Fr6Na3Bi2As3S17 (space group I-42m) by ML-HSE06 => estimated E$_{gap}$ 2.74 eV